Estimates for ideal, clean interfaces

cubic InAs(111)A grown on rhombohedral KNdS<sub>2</sub>(0001) | surrogate r2SCAN+rVV10 | work of separation: 0.3 J/m²